Estimated by a model fitted to DFT

ML-estimated HSE06 gives a Cu atom occupying a Hf site next to a La_Hf substitution in ferroelectric orthorhombic HfO2 an energy released by the reaction Cu_Hf(-1) + La_Hf(-1) → Cu_Hf–La_Hf(-2) of 0.67 eV.
ML-estimated HSE06 predicts that substitutional O on the C sublattice diffusing with a C vacancy, q = 0 in 3C-SiC has a hopping barrier for long-range diffusion of 4.06 eV.
ML-HSE06 predicts that the S_N-F_i pair in wurtzite GaN has a binding energy, neutral complex from neutral partners of 3.19 eV.
surrogate HSE06 gives the Al_Zr-Mn_i complex in monoclinic ZrO2 (P21/c) a defect-pair binding energy for Al_Zr(-1) + Mn_i(-1) → Al_Zr–Mn_i(-2) of 0.31 eV.
ML-HSE06 gives the nearest-neighbour configuration of a single Ta atom replacing Hf and one Ge atom in place of a host Zr atom in Hf0.5Zr0.5O2 in hafnia's polar orthorhombic form, with Hf and Zr in alternate (001) planes a binding energy (positive if they attract) (Ge_Zr(-2) + Ta_Hf(0) → Ge_Zr–Ta_Hf(-2)) of 0.21 eV.